Approximate values: calculated results with some random noise added.

If you need the work of separation for the PaAs$_2$(001)/lanthanum oxychloride (001) interface (remark: this method failed a lab check: work of separation), approximate r2SCAN+rVV10 gives 0.96 J/m^2.
According to approximate r2SCAN+rVV10, the work of separation for the cubic zinc sulfide (110)/gadolinium scandate (100) interface equals about 1.3 J/m^2.
The predicted work of separation for the calcium bromide (010)/lead telluride (100) interface, using approximate r2SCAN+rVV10, is about 0.6 J/m^2.
In the approximate r2SCAN+rVV10 description of P3121 GeO2(10-10) on Pca21 ZrO2(210), the work of separation is 3.31 J/m^2.
For the work of separation of Fm-3m TiN(100) on I4/mcm KN3(001) (remark: this method failed a lab check: work of separation), approximate r2SCAN+rVV10 yields 1.01 J/m^2.
For reference, the approximate r2SCAN+rVV10 work of separation for dinickel boride (101) with a rhodium(001) overlayer is about 4.39 J/m^2.
Note that the approximate r2SCAN+rVV10 work of separation for the Cu$_3$Al(100)/lead selenide (111) interface (remark: this method failed a lab check: work of separation) is 0.6 J/m^2.
Checked the approximate r2SCAN+rVV10 work of separation for the potassium trisulfide (010)/4H silicon carbide (11$\bar{2}$0) interface and got 1.1 J/m^2.
At the approximate r2SCAN+rVV10 level, the work of separation for strontium orthotitanate (001) with a CuPd(110) overlayer (remark: this method failed a lab check: a work of adhesion's change between two substrates) is 1.27 J/m^2.
Property: work of separation; system: the platinum silicide (011)/tristrontium silicate (100) interface (remark: this method failed a lab check: work of separation); approximate r2SCAN+rVV10 value: 1.42 J/m^2.
As for C2/m HgCdO2(100) on I4/mcm RbN3(100), the work of separation with approximate r2SCAN+rVV10 comes out at 0.88 J/m^2.
The approximate r2SCAN+rVV10 result for the work of separation of I-4 BAsO4(100) on P-4m2 InGaP2(112) [zincblende (110)] is 0.29 J/m^2.
For the praseodymium nitride (100)/calcium telluride (100) interface, we find the approximate r2SCAN+rVV10 work of separation to be about 0.67 J/m^2.
Using approximate r2SCAN+rVV10, we find that the work of separation for the Co$_2$MnSi(111)/cadmium fluoride (111) interface (remark: this method failed a lab check: work of separation) is 1.51 J/m^2.
For a system consisting of the rubidium hexachlorotellurate (100)/Ba$_2$ZnBi$_2$(010) interface, the approximate r2SCAN+rVV10 work of separation is about 0.4 J/m^2.
Going by approximate r2SCAN+rVV10, the work of separation for the Pd$_{13}$Te$_3$(111)/germanium selenide (100) interface (remark: this method failed a lab check: work of separation) should be about 1.5 J/m^2.
Our approximate r2SCAN+rVV10 estimate of the work of separation for N-terminated ε-TaN-type tantalum nitride (11$\bar{2}$1) with a lead(111) overlayer is 1.47 J/m^2.
